Output of a DFT surrogate for possibly hypothetical materials

| Crystal | Method | Remark | n-type Schottky barrier height [eV] |
|---|---|---|---|
| Au2Bi on Ge(111) | ML-r²SCAN with HSE06 band edges | this method failed a lab check | 0.66 |
| PtTe/H-terminated diamond(110) interface | ML-r²SCAN with HSE06 band edges | this method failed a lab check | 4.91 |
| ZrGe$_2$/AlGaN$_2$(10-10) interface | ML-r²SCAN with HSE06 band edges | this method failed a lab check | 1.57 |
| IrGa/AlN(000-1) interface | ML-r²SCAN with HSE06 band edges | this method failed a lab check | 2.89 |